amorphous Si59Ti41 oxynitride with 14% N by ML-hybrid DFT (HSE06) (remark: a learned potential made the glass) -> predicted bandgap with tail states 3.40 eV
glassy Si₀.₆₃La₀.₃Al₀.₀₇O₁.₂₇₅N₀.₃₆ by ML-DFT (r2SCAN) (remark: a learned potential made the glass) -> predicted bandgap with tail states 3.48 eV
amorphous Ge35Sb10Si9Se21S25 by ML-r2SCAN+D3 (remark: a learned potential made the glass) -> predicted band gap (tail states excluded) 1.47 eV
amorphous La58Al36Sb6 oxide by ML-DFT (r2SCAN) (remark: a learned potential made the glass) -> predicted bandgap with tail states 3.87 eV
glassy Ge₂₇Si₁₁Sb₁₁S₅₁ by ML-hybrid DFT (HSE06) (remark: a learned potential made the glass) -> predicted band gap (tail states excluded) 2.17 eV
glassy Ge₄₀Si₇Se₂₆S₂₇ by ML-hybrid DFT (HSE06) (remark: a learned potential made the glass) -> predicted band gap (tail states excluded) 2.14 eV
amorphous Si73Sc18Ta5Ti4 oxynitride with 23% N by ML-hybrid DFT (HSE06) (remark: a learned potential made the glass) -> predicted bandgap with tail states 3.91 eV
glassy Si₀.₈₄La₀.₁₆O₁.₃₉₆N₀.₃₄₉ by ML-DFT (r2SCAN) (remark: a learned potential made the glass) -> predicted bandgap with tail states 3.54 eV
glassy (SiO₂)₀.₈₅₇(Ta₂O₅)₀.₁₄₃ by ML-DFT (r2SCAN) (remark: a learned potential made the glass) -> predicted bandgap with tail states 4.25 eV
glassy (La₂O₃)₀.₃₉₈(SiO₂)₀.₄₉₆(Y₂O₃)₀.₁₀₅ by ML-hybrid DFT (HSE06) (remark: a learned potential made the glass) -> predicted bandgap with tail states 5.45 eV
glassy Si₂₇As₁₅S₅₈ by ML-hybrid DFT (HSE06) (remark: a learned potential made the glass) -> predicted band gap (tail states excluded) 3.26 eV
glassy Ga₉Ge₃₇Te₃₀S₂₄ by ML-r2SCAN+D3 (remark: a learned potential made the glass) -> predicted band gap (tail states excluded) 1.27 eV
glassy (SiO₂)₀.₇(TiO₂)₀.₃ by ML-hybrid DFT (HSE06) (remark: a learned potential made the glass) -> predicted bandgap with tail states 4.84 eV
amorphous As73Sr16Y11 oxynitride with 35% N by ML-DFT (r2SCAN) (remark: a learned potential made the glass) -> predicted bandgap with tail states 2.66 eV
glassy Ge₁₈As₆Se₂₃S₅₃ by ML-hybrid DFT (HSE06) (remark: a learned potential made the glass) -> predicted band gap (tail states excluded) 2.86 eV
glassy (SiO₂)₀.₈₈₃(La₂O₃)₀.₁₁₇ by ML-hybrid DFT (HSE06) (remark: a learned potential made the glass) -> predicted bandgap with tail states 5.84 eV
glassy (SiO₂)₀.₇₇₈(Sc₂O₃)₀.₁₁₁(TiO₂)₀.₁₁₁ by ML-hybrid DFT (HSE06) (remark: a learned potential made the glass) -> predicted bandgap with tail states 4.87 eV
glassy Ge₂₇Sb₁₃Se₆₀ by ML-r2SCAN+D3 (remark: a learned potential made the glass) -> predicted band gap (tail states excluded) 1.62 eV
glassy (SiO₂)₀.₈₃₆(Al₂O₃)₀.₁₃(SrO)₀.₀₃₄ by ML-hybrid DFT (HSE06) (remark: a learned potential made the glass) -> predicted bandgap with tail states 5.90 eV
amorphous Mg68Si24Sr8 oxynitride with 8% N by ML-hybrid DFT (HSE06) (remark: a learned potential made the glass) -> predicted bandgap with tail states 4.18 eV
amorphous Sb27Si12Te47S14 by ML-hybrid DFT (HSE06) (remark: a learned potential made the glass) -> predicted band gap (tail states excluded) 1.66 eV
glassy Ge₂₀As₃₃Sb₆Se₇S₃₄ by ML-hybrid DFT (HSE06) (remark: a learned potential made the glass) -> predicted band gap (tail states excluded) 2.03 eV
glassy Si₆Sb₅Te₈₉ by ML-hybrid DFT (HSE06) (remark: a learned potential made the glass) -> predicted band gap (tail states excluded) 1.18 eV
glassy Ge₃₅Si₁₁Te₁₁Se₄₃ by ML-hybrid DFT (HSE06) (remark: a learned potential made the glass) -> predicted band gap (tail states excluded) 1.86 eV